- PtTi2O6 (platinum titanium oxide) in Pnnm, no. 58, (101) facet, from the bulk band edges: ML-DFT-r2SCAN IP 6.85 eV
- C4GdN8RbSi in I-4, no. 82, (102) facet, from the bulk band edges: ML-r2SCAN+rVV10 IP 6.37 eV
- NaAl3S5 (sodium aluminum sulfide) in C2/m, no. 12, (001) facet, from the bulk band edges: ML-DFT-HSE06 IP 5.47 eV
- Fe2O8SnTe in Cmmm, no. 65, (130) facet, from the bulk band edges: ML-DFT-HSE06 IP 8.28 eV
- F6Ge2Mn in C2/c, no. 15, (011) facet, from the bulk band edges: ML-DFT-HSE06 IP 7.18 eV
- RaSr4SbP4 in P-3m1, (0001) surface, from the bulk band edges: ML-DFT-HSE06 IP 2.34 eV
- CaBi2MnO6 (calcium bismuth manganese oxide) in R3, no. 146, (12-32) facet, from the bulk band edges: ML-DFT-HSE06 IP 5.88 eV
- Sr5Fe4S11 (strontium iron sulfide) in Pmn21, no. 31, (100) facet, from the bulk band edges: ML-r2SCAN+rVV10 IP 4.80 eV
- Bi2Ge3O8 in C2/m, no. 12, (100) facet, from the bulk band edges: ML-DFT-r2SCAN IP 4.25 eV
- BaSr5O6 (barium strontium oxide) in C2/m, no. 12, (131) facet, from the bulk band edges: ML-DFT-HSE06 IP 4.41 eV
- SrScRhS4 (strontium scandium rhodium sulfide) in R3m, no. 160, (11-20) facet, from the bulk band edges: ML-DFT-r2SCAN IP 4.96 eV
- CoFeO5P in Pnma, no. 62, (031) facet, from the bulk band edges: ML-DFT-HSE06 IP 7.98 eV
- RbNiI3 (rubidium nickel iodide) in P63/mmc, no. 194, (11-20) facet, from the bulk band edges: ML-DFT-HSE06 IP 6.14 eV
- CuPt2TiO7 (copper platinum titanium oxide) in P2/m, no. 10, (010) facet, from the bulk band edges: ML-DFT-r2SCAN IP 6.33 eV
- LuBi3O6 (lutetium bismuth oxide) in R-3, no. 148, (10-14) facet, from the bulk band edges: ML-DFT-r2SCAN IP 4.84 eV
- ZnGdO3 (zinc gadolinium oxide) in P-1, no. 2, (102) facet, from the bulk band edges: ML-DFT-r2SCAN IP 5.78 eV